These calculated values have been blurred a little, so none is exact

formula	space group	case	method	remark	result
monoclinic ordered Hf₀.₅Zr₀.₅O₂	No. 7	Al-on-Hf substitution paired with an Al-on-Zr substitution, compositionally ordered alloy	approximate HSE06 hybrid DFT	the host may rearrange around Al_Hf–Al_Zr(0); the host may rearrange around Al_Hf(+1); the host may rearrange around Al_Zr(+1)	binding energy (positive if they attract) (Fermi level at the host's own trapped hole's level) 0.46 eV
AlN	-	aluminum–nitrogen divacancy	approximate HSE06 hybrid DFT	v_Al can rearrange into a lower defect	binding energy (positive if they attract) (Fermi level at the valence band's top) 1.34 eV
ZnTe	-	P-on-Te substitution paired with a missing Zn atom	approximate HSE06 hybrid DFT	P_Te–v_Zn can rearrange into a lower defect	binding energy (positive if they attract) (P_Te(-1) + v_Zn(-1) → P_Te–v_Zn(-2)) -0.04 eV
HfSiO4	I41/amd	B on Si's site next to Si on Hf's site	approximate HSE06 hybrid DFT	-	binding energy (positive if they attract) (B_Si(-1) + Si_Hf(0) → B_Si–Si_Hf(-1)) 1.43 eV
hexagonal La₂O₃	-	Sr-on-La substitution paired with a missing La atom	approximate HSE06 hybrid DFT	the host may rearrange around Sr_La–v_La(0); the host may rearrange around v_La(0)	binding energy (positive if they attract) (between neutral defects) 1.31 eV
monoclinic HfO₂	No. 14	Mg-on-Hf substitution paired with the Li interstitial	approximate HSE06 hybrid DFT	-	binding energy (positive if they attract) (Fermi level at mid-gap) 1.17 eV
4H-SiC	P63mc	P on Si's site next to interstitial O	approximate HSE06 hybrid DFT	-	binding energy (positive if they attract) (between neutral defects) 0.77 eV
bixbyite In₂O₃	No. 206	C-on-O substitution paired with a W-on-In substitution	approximate HSE06 hybrid DFT	C_O(+6) may not be converged; a level of C_O–W_In may be missing	binding energy (positive if they attract) (Fermi level at mid-gap) -3.69 eV
alpha-quartz SiO₂	No. 154	B-on-Si substitution paired with a N-on-O substitution	approximate HSE06 hybrid DFT	-	binding energy (positive if they attract) (between neutral defects) 1.82 eV
GaN	-	B-on-Ga substitution paired with a C-on-Ga substitution	approximate HSE06 hybrid DFT	-	binding energy (positive if they attract) (between neutral defects) 0.69 eV
Si	-	P–vacancy pair	approximate HSE06 hybrid DFT	-	binding energy (positive if they attract) (between neutral defects) 1.74 eV
cubic Sc2O3	Ia-3	Mg on Sc's site next to a vacancy of O	approximate HSE06 hybrid DFT	-	binding energy (positive if they attract) (Mg_Sc(-1) + v_O(+1) → Mg_Sc–v_O(0)) 0.73 eV
beta-Ga2O3	C2/m	Ca on Ga's site next to Fe on Ga's site	approximate HSE06 hybrid DFT	-	binding energy (positive if they attract) (Ca_Ga(0) + Fe_Ga(+1) → Ca_Ga–Fe_Ga(+1)) 0.58 eV
m-ZrO₂	-	Ta-on-Zr substitution paired with a missing O atom	approximate HSE06 hybrid DFT	-	binding energy (positive if they attract) (Ta_Zr(0) + v_O(-1) → Ta_Zr–v_O(-1)) 0.45 eV
C	Fd-3m	Be on C's site next to Si on C's site	approximate HSE06 hybrid DFT	-	binding energy (positive if they attract) (Be_C(-2) + Si_C(0) → Be_C–Si_C(-2)) -1.57 eV
BN	F-43m	vacancy of B next to a vacancy of N	approximate HSE06 hybrid DFT	v_N can rearrange into a lower defect	binding energy (positive if they attract) (v_B(0) + v_N(+2) → v_B–v_N(+2)) 3.06 eV